compound  symmetry  system  method  remark  result
HgIn4Ge4Si5As6  Cc  -  ML-HSE06  -  predicted energy band gap 0.85 eV
NbWIr2  Pmmm, #47  -  ML-r²SCAN  -  predicted energy band gap 0.00 eV
Lu4GeS3  I4/mmm, #139  -  ML-r²SCAN  -  ΔEf -1.90 eV per atom
Cu3GeO4  Cm, #8  -  ML-HSE06  -  predicted energy band gap 0.43 eV
ZrAgB  P-31m, #162  (11-20) face  ML-r²SCAN  -  vacuum work function 3.72 eV
β-Al1.25In0.5Ga0.25O3/β-Al1.5Ga0.5O3 on β-AlGaO3(−201)  -  -  an ML model of a dielectric-dependent hybrid+SOC  this method failed a lab check  electron barrier from β-Al1.25In0.5Ga0.25O3 into β-Al1.5Ga0.5O3 0.75 eV
ZnCdSe (Zn content 43.75%)/AlGaP (Al content 87.5%) heterostructure, strained to Zn0.4375Cd0.5625Se (001)  -  -  ML-HSE06+SOC  this method failed a lab check  hole barrier from Zn0.4375Cd0.5625Se into Al0.875Ga0.125P -0.33 eV
a-Mg0.7Ta0.3O1.45–1L tungsten disulfide interface  -  -  ML-r2SCAN with hybrid band edges  a learned potential made the glass; this method failed a lab check  ΔEc (barrier for electrons) 2.39 eV
Rb2LiLa(BO3)2  Pbcm, #57  -  ML-r²SCAN  -  ΔEf -2.71 eV per atom
CdMgS (Cd content 31.25%)/InGaP (In content 37.5%) heterostructure, strained to Ge (110)  -  -  ML-HSE06+SOC  this method failed a lab check  hole barrier from Cd0.3125Mg0.6875S into In0.375Ga0.625P -1.68 eV
CsGaSb4  Pnma, #62  -  ML-HSE06  -  predicted energy band gap 0.75 eV
Y17Rh4C3  P4mm, #99  -  ML-r²SCAN  -  plasma frequency ωp 1.41 eV
NaPd3Hg5  C2/m, #12  neutral vacancy on the sodium sublattice, under sodium-rich conditions  ML-r²SCAN  -  energy of formation 1.29 eV
a-Pr0.7Ta0.3O1.8–gallium nitride interface  -  -  ML-r2SCAN with hybrid band edges  a learned potential made the glass; this method failed a lab check; 4f levels left out  ΔEc (barrier for electrons) 1.73 eV
iron(110) deposited on Nb-terminated Nb2AlC(0001) (211 MAX type)  -  -  ML-r2SCAN+rVV10  this method failed a lab check  separation work 5.06 J/m^2
amorphous Ti83Ta17 oxide  -  -  ML-r2SCAN with HSE06's shift  a learned potential made the glass; this method failed a lab check  predicted Tauc gap 4.06 eV
crystalline PdTa/a-HfSiO4 interface, interfacial oxygen 4.5 nm⁻²  -  -  ML-r²SCAN  a learned potential made the glass; this method failed a lab check  EWF 4.78 eV
ScCu contact to β-Ga2O3(100)  -  -  ML-r²SCAN  -  interface energy E_int -4.79 J/m^2
Hf(0001) on KBr(001) (rock salt structure)  -  -  ML-r2SCAN+rVV10 with HSE06 band edges  -  Schottky barrier height for electrons 1.40 eV
a-C-Si (39 at.% Si, balance C, mass density 2.284 g cm⁻³)  -  -  ML-r2SCAN+rVV10  a learned potential made the glass  Young modulus 185 GPa
Ba3Zn2O5  Pbcn, #60  -  ML-HSE06  -  predicted energy band gap 3.76 eV
Ga4Co2GeSi  I4/m, #87  -  ML-r²SCAN  -  plasma frequency ωp 3.59 eV
P-3m1 CaMg2Sb2(0001) on P-3m1 Sm2O2S(01-11)  -  -  ML-r2SCAN+rVV10 with HSE06 band edges  4f levels left out  hole barrier from CaMg2Sb2 into Sm2O2S 2.60 eV
Ge/In0.625Al0.25Ga0.125As on InP(001)  -  -  ML-HSE06+SOC  this method failed a lab check  electron barrier from Ge into In0.625Al0.25Ga0.125As 0.06 eV
Sr2Pt4Zn3In  P-4m2  -  ML-r²SCAN  -  predicted energy band gap 0.00 eV
amorphous Mn66B34  -  -  ML-r²SCAN  a learned potential made the glass  energy of formation 0.00 eV per atom
CaMoO4  P2/c  Ca migration by the vacancy mechanism, charge: 2, path: the easiest  ML-HSE06 on a learned potential's paths  -  migration energy ΔEm 1.44 eV
PtSc2Sn9  P4/mmm  -  ML-r²SCAN  -  plasma frequency ωp 4.66 eV
Ti4Cd2O  C2/m  (010) surface  ML-r²SCAN  -  vacuum work function 3.97 eV
Ca3SiO  Pnma  -  ML-r2SCAN+rVV10  -  hole eff. mass 0.210 mₑ
Pb3SeS6  Cmc21, #36  nitrogen-for-selenium substitution  ML-r2SCAN+rVV10 with HSE06 band edges  further charges may be stable  acceptor level (0/-1) above Ev 0.53 eV
KTeOF4  C2/m  -  ML-r²SCAN  -  ΔEf -2.19 eV per atom